Approximate values from a learned model for possibly hypothetical materials (not calculations):

Task: estimate the ML-DFT (r2SCAN) result for SKAuN₂ [P-4].
Answer: bulk modulus B 16.5 GPa

Q: What does ML-r²SCAN+rVV10 with HSE06 band edges give for the KBr (001)–RuAl (110) interface?
A: The n-type Schottky barrier height is 2.13 eV.

Q: What does ML-DFT (r2SCAN) give for the (112) surface of K2BeSnS4 [I-4]?
A: The IP is 5.39 eV.

Q: What does ML-r²SCAN+rVV10 with HSE06 band edges give for ThNi₂ (10-10) (P6/mmm) deposited on Bi₂S₃ (100) (Pnma) (remark: this method failed a lab check)?
A: The n-type Schottky barrier height is 0.09 eV.

Q: What does ML-r²SCAN+rVV10 give for RbTl6In3S12 [P63/mmc]?
A: The E_f is -0.55 eV/atom.

Q: What does ML-hybrid DFT (HSE06) give for a copper vacancy defect in ordered CuIn₀.₅Ga₀.₅Te₂ [I-4] (remark: further charges may be stable)?
A: The transition level ε(1+/0) measured from the VBM is 0.01 eV.

Q: What does ML-r²SCAN with HSE06's shift give for amorphous Ge31Sb9Se35Te25 (remark: a learned potential made the glass; this method failed a lab check)?
A: The estimated Tauc-plot optical bandgap is 0.87 eV.

Q: What does ML-DFT (r2SCAN) give for the (210) surface of Ti9B2MoC2N6 [Pmma]?
A: The work function is 3.40 eV.

Q: What does an ML model of the study of a defect (r²SCAN, against HSE06's band edges) give for Zn on Bi's site in Bi2O2Te [I4/mmm] (remark: further charges may be stable)?
A: The defect formation energy at mid-gap under the most favorable growth conditions is 1.23 eV.

Task: estimate the ML-r²SCAN+U result for ordered Ba₀.₅Ca₀.₅CdCoF₇ [Pnma] (temp. 300 K).
Answer: lattice contribution to thermal conductivity in the isotopically pure limit 1.19 W m⁻¹ K⁻¹

Task: estimate the ML-DFT (r2SCAN) result for a-Al₁₉.₈Si₁₄.₄Y₃.₈O₅₇.₇N₄.₃ (remark: a learned potential made the glass).
Answer: estimated electronic band gap taking tail states into account 3.91 eV

Task: estimate the ML-RPBE result for Hf₃Zr₁₂Pb₃WC₁₃ (001) [P4/mmm].
Answer: E_ads(O) from RPBE 0.87 eV